Surrogate-model predictions for possibly hypothetical materials:

According to ML-DFT-HSE06, B_Si in cadmium silicon diphosphide chalcopyrite (remark: further charges may be stable) has a trap level Et − Ev (-/0) of 0.13 eV.
According to ML-DD-RSH-CAM, V_S in Sr2ScTaS6 (P21/c, monoclinic) (remark: further charges may be stable) has a trap level Et − Ev (-/0) of 2.24 eV.
According to ML-DFT-HSE06, N_O in TiGeO4 (Pbcn, orthorhombic) (remark: further charges may be stable) has a trap level Et − Ev (-/0) of 1.90 eV.
At the ML-r2SCAN with HSE06 band edges level, Ni on W's site in Lu2WO6 (P212121) (remark: further charges may be stable) shows a trap level Et − Ev (-/0) of 1.39 eV.
According to ML-r2SCAN with HSE06 band edges, F on Te's site in Ca2TeF2 (I4/mmm) (remark: further charges may be stable) has a trap level Et − Ev (-/0) of 2.57 eV.
According to ML-r2SCAN with HSE06 band edges, Cl_O in SrTe3O8 (P42/m, tetragonal) (remark: further charges may be stable) has a trap level Et − Ev (-/0) of 2.66 eV.
At the ML-DFT-HSE06 level, Mo vacancy in CsFeMoO5 (Pca21) (remark: further charges may be stable) shows a trap level Et − Ev (-/0) of 2.35 eV.
According to ML-r2SCAN+rVV10 with HSE06 band edges, Sb on S's site in SbAsS4 (P-1) (remark: further charges may be stable) has a trap level Et − Ev (-/0) of 1.17 eV.
At the ML-r2SCAN with HSE06 band edges level, N_Se in magnesium selenide (Fm-3m, cubic) (remark: further charges may be stable) shows a trap level Et − Ev (-/0) of 0.35 eV.
At the ML-r2SCAN with HSE06 band edges level, N on Ga's site in BeGa6Bi2CN10 (Pmc21) (remark: further charges may be stable) shows a trap level Et − Ev (-/0) of 1.45 eV.
At the ML-r2SCAN+rVV10 with HSE06 band edges level, V_N in Cu(C4H4N2)(OCN) (P-1, triclinic) (remark: further charges may be stable) shows a trap level Et − Ev (-/0) of 1.37 eV.
At the ML-DFT-HSE06 level, interstitial O in TiO2 (P3221) (remark: further charges may be stable) shows a trap level Et − Ev (-/0) of 3.16 eV.
At the ML-DFT-HSE06 level, Co_Mg in Cu2MgGeTe4 (I-42m, tetragonal) (remark: further charges may be stable) shows a trap level Et − Ev (-/0) of 0.85 eV.
At the ML-DFT-HSE06 level, N_S in AuGaS2 (Cc, monoclinic) (remark: further charges may be stable) shows a trap level Et − Ev (-/0) of 0.33 eV.
At the ML-DFT-HSE06 level, P_S in zinc(II) sulfide (F-43m, cubic) (remark: further charges may be stable) shows a trap level Et − Ev (-/0) of 0.99 eV.
According to ML-DFT-HSE06, P_Se in CuBeGaSe3 (Cm, monoclinic) (remark: further charges may be stable) has a trap level Et − Ev (-/0) of 0.18 eV.